About these data: all values are estimated by a machine-learned model of the named method and are neither calculated nor measured. Some random noise has been added.

The ML-r2SCAN value of the segregation energy per dopant atom for the PdCoO2/Si(111) interface with the Ta_i defect (remark: an idealized interface) is about -2.2 eV.
The ML-r2SCAN best-site segregation energy for the Hf interstitial at the junction of YGe and Si(110) (remark: an idealized interface) is -2.0 eV.
Within the ML-r2SCAN approximation, the bulk-to-interface segregation energy for the Se_Si substitutional defect at the boundary between Si(110) and a film of YB12 (remark: an idealized interface) takes the value -2.0 eV.
ML-r2SCAN | the Te_Si substitutional defect placed at the Er-on-SiGe(001) interface (remark: an idealized interface) | interfacial segregation energy | -4.2 eV
The ML-r2SCAN minimum segregation energy (interface minus semiconductor interior, at the most favourable site) for one vanadium atom in an interstitial position at the interface of VB on Ge(001) (remark: an idealized interface) is about -3.4 eV.
For a system consisting of O at an interstitial site sitting between the TiAl2 film and the Si(110) surface (remark: an idealized interface), the ML-r2SCAN interface segregation energy (lowest-energy interface site minus semiconductor bulk site) is -1.42 eV.
